La6Ge2VS14 (P3) by ML-DFT (r2SCAN) => predicted least direct gap slope with log volume 0.58 eV
ZrOF2 (zirconyl fluoride) (P21) by ML-DFT (r2SCAN) => predicted least direct gap slope with log volume -2.56 eV